Properties predicted by machine learning for known or invented materials (not simulated directly).

crystal & symmetry & functional & result \\
\hline
Y2FeNi & Amm2 & ML-r2SCAN & permittivity at 633 nm (ε1) -2 \\
Mn3AlCd2Bi5O17 & P-1 & ML-r2SCAN & predicted least direct gap 1.3 eV \\
FLaO$_3$Se(100) & P2$_1$/c & ML-r2SCAN+U & filled surface states above valence top 0.16 eV \\
CeO$_3$Si$_2$ & Imma & ML-r2SCAN & transverse sound speed 3.4 km/s \\